1. Ca2EuNb2Ga9Ni2 in Amm2: ML-r2SCAN daylight through a 10 nm film 21.3 %
2. Sr2Zn12In4Fe3Ir3 in I422: ML-r2SCAN sunlight absorbed by an opaque piece 41.3 %
3. ZrScNi5Bi2BO13 in Imm2, No. 44: ML-r2SCAN+U shifted to the HSE06 gap onset of direct absorption at 10 per μm 4.15 eV
4. TiCoTeO6 in P-31c: ML-r2SCAN+U and HSE06 strongest infrared line 442 cm-1
5. Ca2NiTiO5 in C2/m, No. 12: ML-r2SCAN+U shifted to the HSE06 gap birefringence at 589 nm 0.066
6. La2ZnCoBi in P4/mmm: ML-r2SCAN+rVV10 longitudinal sound speed 3.77 km/s
7. Hf3TaMn10C8 in F-43m, No. 216: ML-r2SCAN reflectance (450 nm) 48.1 %
8. Ba3Cu2Fe2O5Se2 in I4/mmm, No. 139: ML-r2SCAN density 6.34 g/cm³
9. ordered Ba0.5Sr0.5Se0.5S0.5 in R3m, No. 160: ML-r2SCAN+rVV10 and r2SCAN largest longitudinal g 9 mV m/N
10. bismuth oxide fluoride (BiOF) in Pnma, No. 62, (102)-oriented surface, from the bulk band edges: ML-r2SCAN+rVV10 electron affinity 2.35 eV
11. VIrNi in Cmcm, No. 63: ML-r2SCAN mean field temperature 58 K
12. Co3GaPt4 in Cmmm, No. 65: ML-r2SCAN mean sound speed 2.65 km/s
13. NiCoIr2 in I4/mmm, No. 139: ML-r2SCAN cohesive energy with spin-orbit coupling 5.48 eV/atom
14. amorphous Al45Si28Hf27 oxynitride with 11% N: ML-r2SCAN with HSE06's shift (remark: a learned potential made the glass; this method failed a lab check) refractive index at 633 nm 1.812
15. C24H24Cl2NiN8O10 in P-1: ML-r2SCAN+rVV10 shifted to the HSE06 gap refractive index at 589 nm 1.80
16. RbHgF2 in C2/m, No. 12: ML-r2SCAN+rVV10 vibrational free energy (200 K) -7.8 meV/atom
17. K4V7O14 in R3, No. 146: ML-r2SCAN+U+rVV10 lead of parallel spins over the best other order -1 meV per magnetic atom
18. ordered Rb0.5K0.5CuO in P-3m1, No. 164: ML-HSE06 density 3.63 g/cm³
19. Fe5W4Mn in P4/mmm, No. 123: ML-r2SCAN sunlight absorbed by an opaque piece 37.2 %
20. KRb2RhBr4Cl2 in P-3m1: ML-r2SCAN+rVV10 electron mass (in the ab plane) 0.92 m_e
21. Mg4Zn3Sb2O12 in C2/c, No. 15: ML-r2SCAN shifted to the HSE06 gap birefringence at 589 nm 0.0223
22. Cs3VP4W3O23 in Cc, No. 9: ML-r2SCAN distance to the next valence band 0.001 eV
23. HgIn15O24 in P1: ML-r2SCAN density 7.38 g/cm³
24. TiVRuSn in F-43m, No. 216: ML-r2SCAN daylight through a 10 nm film 13.5 %